# ML estimates

We ran ML-r2SCAN+rVV10 on RuAl(110) on Li2CO3(001) (zabuyelite structure) (remark: this method failed a lab check) and found that its interface separation energy is 0.4 J m-2. When the (001) surface of Sc2Zn3InGa6 (space group P4/nmm) is calculated with ML-DFT-r2SCAN, the vacuum work function is 4.3 eV. When the Al0.375Ga0.625As0.3125P0.375Sb0.3125/AlAs0.875Sb0.125 interface (substrate: GaAs(001)) is calculated with ML-HSE06+SOC (remark: this method failed a lab check), the conduction band offset of AlAs0.875Sb0.125 with respect to Al0.375Ga0.625As0.3125P0.375Sb0.3125 is -0.3 eV. When Li3AlC6F24 (space group Cm, No. 8) is calculated with ML-DFT-r2SCAN, the m_e* is 5 mₑ. When Ti4TlFeN3 (space group Pm-3m, No. 221) is calculated with ML-DFT-r2SCAN, the electron-phonon resistivity at 300 K is 45 μΩ-cm. We ran an ML model of the study of a defect (r2SCAN+rVV10, against HSE06's band edges) on the Cu_i defect in Be4TeSe3 (space group Pmm2, No. 25) (remark: further charges may be stable) and found that its ΔH_f of the defect at E_F = E_VBM + E_g/2 in its most favorable growth limit is 2.2 eV. We ran ML-r2SCAN+U on the (10-14) surface of V4CoSiO13 (space group R-3) (from the bulk band edges) and found that its ionization energy is 8.2 eV. We ran ML-r2SCAN+rVV10 on Ag(HF2)2 (space group Fddd, No. 70) and found that its shear elastic modulus is 13 GPa.